Estimates for ideal, clean interfaces

formula, functional, remark, work of separation [J/m2]
rhombohedral BaTiO3 (11-20)/tetragonal CdSiAs2 (110), surrogate r²SCAN+rVV10, -, 1.24
face-centered cubic Au (110)/tetragonal Ba4As2O (001), surrogate r²SCAN+rVV10, this method failed a lab check: work of separation, 1.75
monoclinic CoGe (100)/rhombohedral MoB2 (01-12), surrogate r²SCAN+rVV10, -, 3.71
cubic CdF2 (111)/α-Li2O (111), surrogate r²SCAN+rVV10, -, 0.54
C49 ZrSi2 (021)/tetragonal TaO2 (100), surrogate r²SCAN+rVV10, -, 1.4
cubic Fe (100)/hexagonal MoS2 (0001), surrogate r²SCAN+rVV10, this method failed a lab check: work of separation, 1.75
rhombohedral Al2O3 (11-23)/B1 KF (100), surrogate r²SCAN+rVV10, -, 1.1
cubic NaCl (100)/tetragonal In2S3 (001), surrogate r²SCAN+rVV10, -, 0.46
I4/m Nb5Se4(100) on Fm-3m Rb2PtCl6(110), surrogate r²SCAN+rVV10, this method failed a lab check: work of separation, 0.63
hexagonal ZnO (10-10)/NaCl-type TmN (100), surrogate r²SCAN+rVV10, -, 1.58
P63/mmc Nb2AlC(10-10) on R-3m CuRhO2(10-14), surrogate r²SCAN+rVV10, this method failed a lab check: work of separation, 3.6
cubic Ca (110)/pyrite-type PdSb2 (100), surrogate r²SCAN+rVV10, -, 1.99